Estimates for ideal, clean interfaces

According to ML-predicted r²SCAN+rVV10, Cmmm Ta5B6(010) on Cmcm Zr3AlN(001) has a work of separation of 4.04 J/m².

At the ML-predicted r²SCAN+rVV10 level, Cu<sub>2</sub>ZnSiTe<sub>4</sub> (001) covered by Os (10-10) (remark: this method failed a lab check: work of separation) shows a work of separation of 2.01 J/m².

At the ML-predicted r²SCAN+rVV10 level, TaN (11-20) [P-6m2] covered by Pt<sub>3</sub>Si (10-1) shows a work of separation of 3.5 J/m².

At the ML-predicted r²SCAN+rVV10 level, I4/mcm Hf2Ge(112) on Immm CsS(010) (remark: this method failed a lab check: work of separation) shows a work of separation of 2.22 J/m².

At the ML-predicted r²SCAN+rVV10 level, RbCl (110) covered by Rb<sub>2</sub>S (111) shows a work of separation of 0.24 J/m².

According to ML-predicted r²SCAN+rVV10, Pnma Pt2Ge3(001) on I4/m Ga2Te5(100) (remark: this method failed a lab check: work of separation) has a work of separation of 0.71 J/m².

According to ML-predicted r²SCAN+rVV10, Fd-3m TiW(110) [bcc (110)] on P21/c Pt5Se4(001) has a work of separation of 3.66 J/m².

According to ML-predicted r²SCAN+rVV10, Ag<sub>3</sub>PS<sub>4</sub> (010) covered by HfSi (001) (remark: this method failed a lab check: work of separation) has a work of separation of 1.29 J/m².

At the ML-predicted r²SCAN+rVV10 level, VB (010) covered by hexagonal Co (0001) shows a work of separation of 6.04 J/m².

At the ML-predicted r²SCAN+rVV10 level, P63/mmc Sm(0001) on Fm-3m Li3Sb(100) (remark: this method failed a lab check: work of separation) shows a work of separation of 1.17 J/m².

At the ML-predicted r²SCAN+rVV10 level, Mo (110) covered by NiSi<sub>2</sub> (110) shows a work of separation of 4.38 J/m².

At the ML-predicted r²SCAN+rVV10 level, CaGeN<sub>2</sub> (001) covered by PrH<sub>2</sub> (110) (remark: this method failed a lab check: work of separation) shows a work of separation of 2.08 J/m².

At the ML-predicted r²SCAN+rVV10 level, Ag<sub>3</sub>Sn (001) covered by CaAg (001) shows a work of separation of 1.69 J/m².

At the ML-predicted r²SCAN+rVV10 level, Mo<sub>2</sub>GaC (0001) covered by MnPd (110) shows a work of separation of 4.18 J/m².

According to ML-predicted r²SCAN+rVV10, RuAl(110) on Al-ended AlB2(0001) (aluminium diboride structure) (remark: this method has passed no lab check, and failed one on pairs that react) has a work of separation of 4.27 J/m².

According to ML-predicted r²SCAN+rVV10, an Y (0001) coating on molybdenum disilicide-structured WSi<sub>2</sub> (110) (remark: this method has passed no lab check, and failed one on pairs that react) has a work of separation of 3.27 J/m².